Surrogate-model predictions

formula  symmetry  system  functional  remark  result
HfO2  Pca21  Nb on Hf's site next to W on Hf's site  ML-estimated DFT-HSE06  -  binding energy (E$_{F}$ = E$_{v}$ + E$_{g}$/2, energy released on pairing) 0.07 eV
zincite (zinc(II) oxide)  -  In on the Zn site complexed with Ta on the Zn site  estimated DFT-HSE06  -  binding energy ((In$_{Zn}$-Ta$_{Zn}$)[3+] from In$_{Zn}$[+] + Ta$_{Zn}$[2+], energy released on pairing) -0.86 eV
corundum aluminium oxide  No. 167  interstitial Cr (Cr$_{i}$) diffusion, q = +2  ML-DFT-r2SCAN  -  migration barrier 3.82 eV
rutile germanium oxide  No. 136  interstitial Mn (Mn$_{i}$) diffusion, q = +4  ML-predicted DFT-HSE06  -  migration barrier 1.4 eV
4H-SiC  P63mc  Be on Si's site next to vanadium (V, which isn't a vacancy) on Si's site  ML-DFT-HSE06  -  binding energy ((Be$_{Si}$-vanadium$_{Si}$)[3−] from Be$_{Si}$[2−] + vanadium$_{Si}$[−], energy released on pairing) -0.84 eV
beta-gallia  No. 12  Hf on the Ga site complexed with Si on the O site  surrogate DFT-HSE06  shallow levels aren't counted  trap level E$_{t}$ − E$_{v}$ (−/+) 3.18 eV
bulk 2H-tungsten diselenide  No. 194  interstitial As (As$_{i}$) diffusion, q = -1  estimated DFT-HSE06  -  migration barrier 1.07 eV
α-quartz silicon dioxide  -  B on the Si site complexed with Hf on the Si site  surrogate DFT-HSE06  shallow levels aren't counted  trap level E$_{t}$ − E$_{v}$ (0/+) 0.33 eV
diamond cubic silicon  No. 227  Cl at an interstitial site complexed with K at an interstitial site  ML-estimated DFT-HSE06  shallow levels aren't counted  trap level E$_{t}$ − E$_{v}$ (0/+) 0.91 eV
monoclinic ZrO2  P21/c  interstitial K next to interstitial Ni  surrogate DFT-HSE06  shallow levels aren't counted  trap depth E$_{c}$ − E$_{t}$ (−/0) 0.41 eV
CuAu-type InGaAs$_{2}$  -  Ta on the Ga site complexed with H at an interstitial site, an ordered alloy  ML-predicted DFT-HSE06  -  binding energy ((Ta$_{Ga}$-H$_{i}$)[2+] from Ta$_{Ga}$[+] + H$_{i}$[+], energy released on pairing) -0.15 eV
rutile TiO2  P42/mnm  Ge on Ti's site next to interstitial Ti  ML-estimated DFT-HSE06  -  binding energy (neutral defects, energy released on pairing) 0.21 eV
wurtzite GaN  P63mc  Zr on Ga's site next to interstitial Cu  surrogate DFT-HSE06  shallow levels aren't counted  trap level E$_{t}$ − E$_{v}$ (0/2+) 2.5 eV
h-BN  P63/mmc  Ti on B's site next to interstitial C  ML-DFT-HSE06  -  binding energy ((Ti$_{B}$-C$_{i}$)[+] from Ti$_{B}$[+] + C$_{i}$[0], energy released on pairing) 1.23 eV
HZO  No. 7  F on the O site complexed with Sb on the Hf site, an ordered alloy  ML-predicted DFT-HSE06  -  binding energy (neutral defects, energy released on pairing) 2.08 eV
cubic diamond (carbon)  -  Cu at an interstitial site complexed with Na at an interstitial site  surrogate DFT-HSE06  -  binding energy ((Cu$_{i}$-Na$_{i}$)[+] from Cu$_{i}$[0] + Na$_{i}$[+], energy released on pairing) 0.77 eV